Machine-learning estimates, not calculations

When I41md NbAs (001) deposited on Im-3m Ta (100) is calculated with surrogate r2SCAN+rVV10, the work of separation per unit area is 4.61 J/m².

When P42/mnm Ti2N (111) deposited on R-3c Ni3C (10-14) is calculated with surrogate r2SCAN+rVV10, the work of separation per unit area is 4.47 J/m².

When I4/m Zr5Te4(100) on P63/mmc NbSe2(0001) is calculated with surrogate r2SCAN+rVV10, the work of separation per unit area is 0.47 J/m².

When I4/mmm WSi2 (110) deposited on Pmmn RuB2 (110) is calculated with surrogate r2SCAN+rVV10, the work of separation per unit area is 3.63 J/m².

When Fm-3m K2PtCl6 (110) deposited on Fm-3m SrF2 (110) is calculated with surrogate r2SCAN+rVV10, the work of separation per unit area is 0.19 J/m².

When Pm-3n W (110) deposited on P42/mnm GeO2 (110) is calculated with surrogate r2SCAN+rVV10 (remark: this method failed a lab check: work of separation), the work of separation per unit area is 2.26 J/m².

We ran surrogate r2SCAN+rVV10 on Pnnm CuSe2 (001) deposited on R-3m Sr2NBr (10-11) (remark: this method failed a lab check: work of separation) and found that its work of separation per unit area is 1.19 J/m².

When Fm-3m Co(111) on P42/mnm RuO2(110) is calculated with surrogate r2SCAN+rVV10, the work of separation per unit area is 2.49 J/m².

We ran surrogate r2SCAN+rVV10 on P63/mmc Ti2AlN (0001) deposited on I41/a SrWO4 (001) (remark: this method failed a lab check: work of separation) and found that its work of separation per unit area is 2.02 J/m².

When P4mm BaTiO3 (110) deposited on Pbcm CaNb2O4 (100) is calculated with surrogate r2SCAN+rVV10, the work of separation per unit area is 1.14 J/m².

When Pnnm NiSb2 (010) deposited on I41md NbP (103) is calculated with surrogate r2SCAN+rVV10, the work of separation per unit area is 1.29 J/m².

We ran surrogate r2SCAN+rVV10 on Immm Sr2PdO3 (001) deposited on Fm-3m Rb2PbCl6 (111) and found that its work of separation per unit area is 0.67 J/m².

We ran surrogate r2SCAN+rVV10 on a Sc (0001)/ζ-Fe2N-structured V2C (110) stack (remark: this method has passed no lab check, and failed one on pairs that react) and found that its interface separation energy is 3.61 J/m².

When I4/mmm PbF4 (001) deposited on Pm-3m RbCaF3 (100) is calculated with surrogate r2SCAN+rVV10, the work of separation per unit area is 0.43 J/m².

We ran surrogate r2SCAN+rVV10 on a Pd (001)/fluorite-structured PbF2 (110) stack (remark: this method failed a lab check: a work of adhesion's change between two substrates) and found that its interface separation energy is 0.78 J/m².

We ran surrogate r2SCAN+rVV10 on Fm-3m Co2MnSi (111) deposited on P-3m1 Ta2C (10-10) and found that its work of separation per unit area is 5.2 J/m².